{"formula": "ZrSiSe/BiOCl monolayer junction", "xc": "ML-r2SCAN+rVV10", "ideal work of separation (unrelaxed) [J m⁻²]": 0.2}
{"formula": "Pt(111)/arsenene monolayer junction", "xc": "ML-r2SCAN+rVV10", "ideal work of separation (unrelaxed) [J m⁻²]": 1.9}
{"formula": "Au(111)/ZrS2 monolayer junction", "xc": "ML-r2SCAN+rVV10", "ideal work of separation (unrelaxed) [J m⁻²]": 0.6}
{"formula": "IrO2(110)/Bi2Te3 monolayer junction", "xc": "ML-r2SCAN+rVV10", "ideal work of separation (unrelaxed) [J m⁻²]": 1.4}
{"formula": "monolayer GeSe on Re(0001)", "xc": "ML-r2SCAN+rVV10", "ideal work of separation (unrelaxed) [J m⁻²]": 2.7}
{"formula": "As(0001)/SnS monolayer junction", "xc": "ML-r2SCAN+rVV10", "ideal work of separation (unrelaxed) [J m⁻²]": 0.3}
{"formula": "WSi2(110)/MoSe2 monolayer junction", "xc": "ML-r2SCAN+rVV10", "ideal work of separation (unrelaxed) [J m⁻²]": 0.8}
{"formula": "AuAl2(111)/SnSe2 monolayer junction", "xc": "ML-r2SCAN+rVV10", "ideal work of separation (unrelaxed) [J m⁻²]": 2.4}